At the ML-r²SCAN+rVV10 level, the tetragonal Tl8NaBr (114) surface (I4/mmm) shows a work function of 3.46 eV.

According to ML-HSE06, a (10-110)-oriented surface of rhombohedral nickelous fluoride (NiF2) (R-3m) (from the bulk band edges) has an ionization potential of 9.25 eV.